Predictions of a model fitted to DFT for materials that may not exist (not first-principles results)

With ML-DFT (r2SCAN), we obtain for monoclinic Ca-Al-Sn compound Ca3Al2Sn4 (C2/m) a shear elastic modulus of 21.9 GPa.

With ML-DFT (r2SCAN), we obtain for tetragonal Al4CoCu2Ge (aluminum cobalt copper germanide) (P42/mmc) a shear elastic modulus of 63 GPa.

With ML-DFT (r2SCAN), we obtain for triclinic Cs5ZnFeAg5As8 (P1) a shear elastic modulus of 8.5 GPa.

Calculations on orthorhombic Mg-In-Bi compound Mg3In3Bi (Cmmm) with ML-r2SCAN+rVV10 yield a shear elastic modulus of 11.3 GPa.

With ML-DFT (r2SCAN), we obtain for rhombohedral YRh12B6 (yttrium rhodium boride) (R-3m) a shear elastic modulus of 85 GPa.

With ML-DFT (r2SCAN), we obtain for triclinic ScPd6Sb2 (scandium palladium antimonide) (P1) a shear elastic modulus of 31.8 GPa.

Calculations on monoclinic Ca2ScPdAs4 (calcium scandium palladium arsenide) (P2/m) with ML-DFT (r2SCAN) yield a shear elastic modulus of 32.3 GPa.

With ML-DFT (r2SCAN), we obtain for orthorhombic PbAu2O5 (lead gold oxide) (Cmcm) a shear elastic modulus of 20.0 GPa.

With ML-DFT (r2SCAN), we obtain for rhombohedral LaAlSi2Se6 (R3) a shear elastic modulus of 11.2 GPa.

Calculations on monoclinic Bi4Te4Pt2Au (Pc) with ML-r2SCAN+rVV10 yield a shear elastic modulus of 28.3 GPa.

With ML-r2SCAN+U, we obtain for monoclinic Ag2ZnF6 (silver zinc fluoride) (C2/m) a shear elastic modulus of 17.5 GPa.

Calculations on tetragonal InThO (indium thorium oxide) (P42/mmc) with ML-DFT (r2SCAN) yield a shear elastic modulus of 32.5 GPa.

Calculations on orthorhombic Co3ScP2 (cobalt scandium phosphide) (Pmc21) with ML-DFT (r2SCAN) yield a shear elastic modulus of 110 GPa.

With ML-DFT (r2SCAN), we obtain for monoclinic SrSn3Ta8O24 (strontium tin tantalum oxide) (C2) a shear elastic modulus of 72 GPa.

With ML-DFT (r2SCAN), we obtain for Zr3Co2Pd3 (P-62m) a shear elastic modulus of 60 GPa.

Calculations on monoclinic Mo10C5As2Te (Pm) with ML-r2SCAN+rVV10 yield a shear elastic modulus of 101 GPa.